Machine-learning estimates for possibly hypothetical materials:

At the ML-r²SCAN level, monoclinic Sc3PTe2 (#15) shows a v_l of 5.2 km/s.
At the ML-r²SCAN+rVV10 level, monoclinic InRb6P3S14 (#15) shows a universal anisotropy index A^U of 0.6.
According to ML-r²SCAN+rVV10, Ca6Cr10Ge2C3 (R3m) has a reflectivity at the bottom of the spectral dip of 40 %.
At the ML-r²SCAN level, FePtGe2 (Pmc21) shows a maximum spin moment within an atomic sphere of 2.3 Bohr magnetons.